Surrogate-model predictions

According to ML-estimated HSE06, the nearest-neighbour pair of N occupying one O site and the Cu_i defect in alpha-quartz SiO2 in P3221 has a binding energy associated with N_O(-1) + Cu_i(+1) → N_O–Cu_i(0) of 2.01 eV. According to ML-HSE06, Li on Hf's site next to interstitial Be in monoclinic HfO2 has an equilibrium binding energy at mid-gap of 2.96 eV. According to surrogate r2SCAN, diffusing La interstitials in charge state +3 in YOF (rhombohedral) has a migration barrier of 2.38 eV. At the surrogate HSE06 hybrid DFT level, interstitial Na next to interstitial vanadium (V, which isn't a vacancy) in diamond cubic Si in Fd-3m shows an E_bind (Naᵢ⁺ + vanadiumᵢ⁰ → (Naᵢ-vanadiumᵢ)⁺, energy cost of separating the pair) of 0.34 eV. At the ML-estimated HSE06 level, the C_O-Li_Al pair in alpha-Al2O3 (remark: shallow levels aren't counted) shows a +1/0 transition level relative to the CBM (downward) of 4.84 eV. At the ML-predicted HSE06 level, W at a site normally held by Zn and an interstitial F atom side by side in InGaZnO4 in P2/m (an ordered alloy) (remark: shallow levels aren't counted) shows a (+1/0) level measured from the valence band maximum of 2.96 eV. At the surrogate r2SCAN level, Au atom at an interstitial site [+3] in HfSiO4 (zircon-type) shows a migration barrier of 0.91 eV. According to ML-estimated HSE06, Sn substituting for In as a nearest neighbour of an extra Be atom between lattice sites in bixbyite In2O3 has a binding energy (positive if they attract) (Fermi level at the conduction band's bottom) of -0.72 eV. At the ML-estimated HSE06 level, silicon substituting for nitrogen paired with a vacant aluminum site in wurtzite AlN (remark: shallow levels aren't counted) shows a E(-1/-2) − E_VBM of 3.6 eV. According to ML-estimated HSE06, Sn substituting for Zr paired with an O_i interstitial in monoclinic ZrO2 in P21/c (remark: shallow levels aren't counted) has a ε(-2/-4) referenced to the valence band edge of 4.33 eV. According to estimated HSE06, Sn in place of one Mg atom beside C at an O site in rock-salt MgO (remark: shallow levels aren't counted) has a transition level above valence band (+1/0) of 3.11 eV. According to surrogate HSE06, Ta on B's site next to interstitial H in cubic BN has a binding energy (positive if they attract) (Fermi level at the valence band's top) of -0.74 eV. At the surrogate HSE06 level, vanadium in an interstitial position paired with a substitutional indium impurity at the gallium site in GaN shows an E_b (neutral pair from neutral constituents, positive means attraction) of 0.18 eV. At the surrogate HSE06 level, the Na_i defect paired with one Cr atom in an interstitial position at nearest-neighbour distance in 4H-SiC (remark: shallow levels aren't counted) shows a +3/+2 charge-state transition energy above the VBM of 0.51 eV. According to ML-estimated r2SCAN, Be-site Ti with an adjacent Be vacancy [0] in wurtzite BeO has a kinetic barrier to long-range diffusion of 2.28 eV. According to ML-predicted r2SCAN, Mg hopping via vacancies in C in Fd-3m (diamond-cubic, on C's site, paired with a vacancy of C, charge -3) has a kinetic barrier to long-range diffusion of 7.34 eV.